# Predictions of a model fitted to DFT (not first-principles results)

Formula & Space group & Case & Method & Remark & ΔHf (EF = E_VBM + Eg/2) [eV] \\
\hline
Ge4SSe3 & No. 160 & F at the Se position (FSe), at the chemical potential limit most favorable to the defect & ML-r2SCAN+rVV10 with HSE06 band edges & further charges may be stable & 1.35 \\